Estimates, from a fitted model

For each compound: ML-estimated highest phonon frequency [cm⁻¹]; ML-estimated thermal expansion coefficient α [10⁻⁶/K]; ML-estimated ΔH_f [eV/atom]
Sn0.63Ca0.37Se is 186 18 -1.07
LaDyMo3O12 is 947 7.9 -2.63
Sr0.8Ca0.2H2O2 is 3906 16 -2.01
LiSr0.995Ca0.005H3 is 1114 23 -0.58
Zn0.3241Mn0.6579Cr2.006Al0.004O4 is 686 5.9 -2.32
KIO2 (space group Imm2, No. 44) is 695 35 -1.07
RbTlInBiS4 is 303 17 -0.71
BaMg2Ga2N4 is 718 9 -0.84
Na2TiZn2SiO7 is 907 10 -2.55
ScSi2Ru2 is 465 9 -0.85
RuBr4 is 307 30 -0.39
CsFeAs (space group P4/nmm, No. 129) is 283 23 -0.40
CoS1.6Se0.4 is 401 13 -0.52
La2MnNiO6Pb0.09Ge0.01 is 662 11 -2.79
KC5S7.2Se0.8 is 1344 28 0.00
Ti4InN3 is 584 10 -1.51
Li4BeMo3P8 is 594 11 -0.56
HfSbO3 is 739 9 -2.67
AlI3F6 is 682 27 -1.98
EuAl6 is 373 16 -0.25
Ba2Ta6W2O21 is 928 5.6 -2.98
Ho1.93Ni0.07O3 is 634 9 -3.84
K2RbGa0.99Al0.01F6 is 560 25 -3.09
Br2O3 is 773 42 -0.04
BaH4I2O8 is 1898 26 -1.11
Cu2InO6Sb (space group R3) is 716 9 -1.37
Ca0.8Eu0.2B6 is 1292 4.6 -0.46
Eu2NbFeO7 is 784 7.3 -3.01
Cs2BMnTi6N6 is 814 10 -1.35
Na3EuS3 (space group P6_3/m, No. 176) is 294 22 -1.61
CaSnP is 327 15 -0.85
Nd2CuOsO6 (space group P2_1/c, No. 14) is 667 9 -2.42